Estimates from a network trained on simulations for known or invented materials (not simulated directly)

| Formula | Symmetry | Case | Theory | Remark | Result |
|---|---|---|---|---|---|
| Si3Ge covered by amorphous Nd0.8Al0.2O1.29N0.14 | - | - | ML-r2SCAN with hybrid band edges | a learned potential made the glass; this method failed a lab check; 4f levels left out | conduction band offset (Nd0.8Al0.2O1.29N0.14 minus Si3Ge) 1.79 eV |
| RbTlSnTeS2 | Pnma | at 300 K | ML-r2SCAN+rVV10 | - | κ_lat without phonon-isotope scattering 0.41 W m-1 K-1 |